Neural-network predictions for known or invented materials:

YTaTe3 [P21/m] was studied in ML-DFT-HSE06, where its predicted band gap equals 0.00 eV.